According to ML-r²SCAN with HSE06 band edges, Zn on AlN(10-10) (remark: this method failed a lab check) has an electron barrier of 2.62 eV.
According to ML-r2SCAN, K₂O₁₃PdSr₈Zn₂ (space group Pbam) (remark: without LO-TO splitting) has a highest zone-center phonon of 559 cm-1.
According to ML-r2SCAN, Bi2BeS4 (space group P21/c) has a static dielectric constant of 38.8.
At the ML-r2SCAN level, the (111̄) face of BaO₃Ru (space group P2₁/m) (from the bulk band edges) shows an ionization potential of 4.13 eV.
At the ML-r2SCAN level, a-SiO₂/a-HfO₂ (oxide layer: 75% Sr + 25% Al) (remark: a learned potential made the glass; this method failed a lab check; the HfO2 is largely crystalline) shows a threshold shift of -0.889 V.
At the ML-r²SCAN+rVV10 with HSE06 band edges level, cubic SrTiO₃(100) deposited on cubic La₂O₃(110) shows a valence offset (film less substrate) of 0.11 eV.
At the ML-r²SCAN+rVV10 level, CuGaSr (space group P2₁3) shows a shear modulus of 18.8 GPa.
According to ML-r²SCAN+rVV10, amorphous germanium-antimony-tellurium-sulfur (6 at.% Ge, 54 at.% Sb, 16 at.% Te and 24 at.% S) (remark: a learned potential made the glass) has a density of 5.30 g/cm³.
At the ML-r2SCAN level, amorphous Mg43Si38Ti19 oxynitride with 34% N (remark: a learned potential made the glass) shows a predicted gap with tail states of 2.34 eV.
At the ML-r2SCAN level, N dissolved in Cu at 800 K shows a free energy of segregation to grain boundaries of -0.57 eV.
At the ML-r2SCAN level, CdSSeZn (space group R3m) shows a bulk modulus of 62 GPa.
At the ML-BEEF-vdW, on RPBE's structures level, the (101) face of NbRu₂Sn (space group I4/mmm) shows an adsorption energy of O by BEEF-vdW of -1.09 eV.
At the ML-HSE06 level, AlCu₄In₃Se₈ (space group P1) shows an electronic permittivity of 7.73.
According to ML-r²SCAN with HSE06 band edges, 6H-SiC(0001̄) contacted by Cu₂Sb (remark: this method failed a lab check) has an electron barrier of 1.65 eV.
At the ML-r2SCAN level, AlMgPS (space group R3m) shows a mean lattice thermal conductivity with one isotope of each element at 300 K by the Boltzmann equation in r2SCAN of 43 W/(m K).
At the ML-HSE06 level, amorphous Si₂₁.₂Mg₁₀.₆Ta₆.₁O₄₉.₇N₁₂.₄ (remark: a learned potential made the glass) shows a predicted gap with tail states of 4.09 eV.
According to ML-r2SCAN, the (101) surface of Sc8Ru2Ag (space group Imm2) has a work function of 3.29 eV.
At the ML-r²SCAN+rVV10 level, Cl₆GeLiY (space group P3̄1c) shows a hole mass of 1.71 m_e.
At the ML-r²SCAN+rVV10 level, double-layer FeBr₂ (remark: this method failed a lab check) shows a work of separation of 0.214 J/m².
At the ML-r²SCAN+rVV10 level, amorphous Zr₁₉.₉Bi₉.₈Ti₅.₂O₆₅ (remark: a learned potential made the glass) shows a formation energy of -3.03 eV/atom.
At the ML-r2SCAN level, K2YNpO6 (space group Fm-3m) shows a formation energy of -2.89 eV/atom.
At the ML-r2SCAN level, CaGa₆In₂Mg₁₅Sr (space group P4/mmm) shows a plasma frequency of 4.19 eV.
At the ML-r²SCAN+rVV10 on a learned potential's paths level, magnesium vacancy (Vac_Mg) diffusion in H₁₂MgSb₂ (space group P1̄) (ion charge: 2, path: the easiest) shows a migration barrier of 1.14 eV.
According to ML-r2SCAN, AuDySn (space group P6₃mc) has a bulk modulus of 90 GPa.